## Ti₅Cs₃BrCl₁₂ (space group #4)
ML-r2SCAN+U+rVV10 results
mh*: 13.1 m_e

## yttrium cobalt palladium germanide YCoPdGe₂ (space group #119), (001) surface
ML-DFT (r2SCAN) results
surface formation energy: 1.45 J m⁻²